Task: estimate the ML-HSE06 result for orthorhombic Ag2HfSe4Sr (I222, #23).
Answer: estimated Eg 1.13 eV

Task: estimate the ML-GW (G₀W₀@r²SCAN) result for trigonal Mo2O36Sc18Te (P-3, #147).
Answer: estimated Eg 4.39 eV

Q: What does ML-HSE06 give for rhombohedral Be2Mg2N2O (R-3m, #166)?
A: The estimated Eg is 5.59 eV.

Q: What does ML-HSE06 give for orthorhombic CuHfKSe2Te (Ima2, #46)?
A: The estimated Eg is 0.78 eV.